Estimates for ideal, clean interfaces

compound	functional	work of separation (WoS) [J/m²]
Pb2OClF(111) (Cmme) on an AgScSe2(10-10) (P-3m1) substrate	ML-estimated r2SCAN+rVV10	1
TaSi2(0001) (P6422) on a Sb2Te(0001) (P-3m1) substrate	ML-estimated r2SCAN+rVV10	1.3